According to ML-r²SCAN+rVV10, against HSE06's band edges, $\mathrm{N_{Cl}}$ in CsCl (Pm$\bar{3}$m, #221) has an energy separation between the deepest defect level and the nearest band edge of 2.3 eV.
At the ML-r²SCAN+rVV10, against HSE06's band edges level, $\mathrm{Ni_{i}}$ in ZnSnS$_2$ (P6$_3$mc, #186) shows an energy separation between the deepest defect level and the nearest band edge of 0.6 eV.
According to ML-r²SCAN, against HSE06's band edges, N on O's site in Tl4PbU3O12 (Im-3m) has an energy separation between the deepest defect level and the nearest band edge of 1.1 eV.
According to ML-r²SCAN, against HSE06's band edges, $\mathrm{Ga_{Ti}}$ in CaTiO$_3$ (Pnma, #62) has an energy separation between the deepest defect level and the nearest band edge of 0.6 eV.
According to ML-r²SCAN+rVV10, against HSE06's band edges, interstitial C in SiSe (Cmc21) has an energy separation between the deepest defect level and the nearest band edge of 0.34 eV.
According to ML-r²SCAN, against HSE06's band edges, $\mathrm{H_{i}}$ in Na$_8$TiSb$_4$ (Fd$\bar{3}$m, #227) has an energy separation between the deepest defect level and the nearest band edge of 0.6 eV.
At the ML-r²SCAN, against HSE06's band edges level, $\mathrm{Ni_{i}}$ in SbP$_2$O$_7$ (P2$_1$/c, #14) shows an energy separation between the deepest defect level and the nearest band edge of 2.1 eV.
At the ML-r²SCAN, against HSE06's band edges level, $\mathrm{Ag_{Zr}}$ in cubic ZrW$_2$O$_8$ (P2$_1$3, #198) shows an energy separation between the deepest defect level and the nearest band edge of 2.2 eV.
At the ML-r²SCAN, against HSE06's band edges level, $\mathrm{Zr_{Ta}}$ in LiTaO$_3$ (R3c, #161) shows an energy separation between the deepest defect level and the nearest band edge of 1.0 eV.
At the ML-r²SCAN+rVV10, against HSE06's band edges level, $\mathrm{Sn_{Sb}}$ in ordered Sb$_2$Se$_{2.25}$S$_{0.75}$ (P$\bar{1}$, #2) shows an energy separation between the deepest defect level and the nearest band edge of 0.5 eV.
At the ML-r²SCAN, against HSE06's band edges level, C on O's site in ScVO4 (I41/amd) shows an energy separation between the deepest defect level and the nearest band edge of 1.6 eV.
According to ML-r²SCAN, against HSE06's band edges, $\mathrm{Rb_{Ba}}$ in Ba$_2$WO$_5$ (C2/m, #12) has an energy separation between the deepest defect level and the nearest band edge of 1.4 eV.